Approximate values from a learned model for known or invented materials (not calculations):

BeZnSi2P4 [I-4], interstitial Cu by an ML model of the study of a defect (r2SCAN, against HSE06's band edges) (remark: further charges may be stable) => defect's formation energy in mid-gap, under the growth that favours it 1.49 eV
AgNbO3/KNbO3 on GdScO3(001) by an ML model of a dielectric-dependent hybrid + SOC (remark: this method failed a lab check) => electron barrier from the first layer into the second -0.02 eV
Pr2S2Te [R3m, rhombohedral], Te-on-S antisite defect (TeS), in the growth that favours it most by ML-r2SCAN+rVV10 with HSE06 band edges (remark: further charges may be stable) => formation energy with Fermi level in mid gap 0.29 eV
NaC2N3 [P21/c], Te on N's site by ML-r2SCAN with HSE06 band edges (remark: further charges may be stable) => transition level above valence band (+1/0) 2.46 eV
CsV3O7 [Pmmn] by ML-r2SCAN+U => shear modulus 23.5 GPa
LaRh3/CdSe(10-10) contact by ML-r2SCAN => interface energy -0.55 J/m²
HfNiAs2 (hafnium nickel arsenide) [P4/nmm, tetragonal], (001) facet by ML-r2SCAN => surface energy 0.83 J/m²
CdTi gate electrode on a-HfO2 by ML-r2SCAN (remark: a learned potential made the glass; this method failed a lab check) => effective work function 3.56 eV
NaLiBeF4 (sodium lithium beryllium fluoride) [C2/c, monoclinic] by ML-r2SCAN => hole mass 11.5 m_e
BiAsO3 bilayer by ML-r2SCAN+rVV10 (remark: this method failed a lab check) => work of separation 0.372 J/m²
1L SnO on a Co(0001) electrode by ML-r2SCAN+rVV10 with HSE06 band edges (remark: this method failed a lab check) => electron barrier 1.58 eV
Tl6W2TeO18 [P3] by ML-r2SCAN (remark: without LO-TO splitting) => top optical phonon 829 cm⁻¹
Ra2CdZr2O7 (radium cadmium zirconium oxide) [I4/mmm, tetragonal] by ML-HSE06 => electronic permittivity 4.27
NiAs/GaP(001) contact by ML-r2SCAN => interface energy 0.93 J/m²
ordered Hg0.5Zn0.5SnP2 [I-4, tetragonal], Au-for-P substitution (AuP) by ML-r2SCAN with HSE06 band edges (remark: further charges may be stable) => transition level above valence band (0/-1) 0.70 eV
SrTl [Pm-3m] by ML-r2SCAN => shear modulus 17.6 GPa
CaMnZnP2 [P21/c], (10-2) surface by ML-r2SCAN => adsorption energy of F by r2SCAN -1.10 eV
Ia-3 Pr2O3(110) on I4/mcm TlInSe2(100) by ML-r2SCAN+rVV10 with HSE06 band edges (remark: 4f levels left out) => valence offset (film less substrate) -1.23 eV
Nb2Pd3Se8 (niobium palladium selenide) [Pbam, orthorhombic], Nb-on-Pd antisite defect (NbPd) by ML-r2SCAN with HSE06 band edges (remark: further charges may be stable) => transition level above valence band (+1/0) 0.90 eV
Pb3(AsO4)F3 [P1] by ML-r2SCAN => static permittivity 23.5
In0.8125Al0.125Ga0.0625As/In0.1875Ga0.8125Sb on InAs(001) by ML-HSE06 + SOC (remark: this method failed a lab check) => electron barrier from the first layer into the second 0.67 eV
nickel(II) selenide (NiSe) [R-3m, rhombohedral], (0001) facet by ML-r2SCAN => surface energy 0.17 J/m²
Hf3Mn gate electrode on a-HfSiO4, with 4.5 interfacial O atoms per nm² by ML-r2SCAN (remark: a learned potential made the glass; this method failed a lab check) => effective work function 3.91 eV
TiGa3/GaAs(110) contact by ML-r2SCAN => interface energy 1.06 J/m²
LaBiTe3 (lanthanum bismuth telluride) [R3m, rhombohedral] by ML-r2SCAN+D4 => energy of formation -1.01 eV per atom
Ta5Ga2C3 (tantalum gallium carbide) [P4_2/ncm, tetragonal], (100) facet by ML-r2SCAN => work function 4.03 eV
FeSc15O32 (iron scandium oxide) [P1, triclinic] by ML-r2SCAN => bulk modulus 181 GPa
junction between YScO3 and YSc0.25Al0.75O3, (001) orientation, at the in-plane lattice constant of LSAT by an ML model of a dielectric-dependent hybrid + SOC (remark: this method failed a lab check) => hole barrier from the first layer into the second 0.18 eV
yttrium sulfide fluoride (YSF) [C2/m, monoclinic] by ML-r2SCAN => mean electron mass 0.90 electron masses
PtSi/InGaP2(110) contact by ML-r2SCAN => interface energy 0.70 J/m²
Be2Hf7O16 (beryllium hafnium oxide) [Fm-3m, cubic] by ML-r2SCAN+U => shear modulus 99 GPa
calcium ferrite (CaFe2O4) [P6_3, hexagonal], (10-12) facet by ML-r2SCAN => surface energy 1.07 J/m²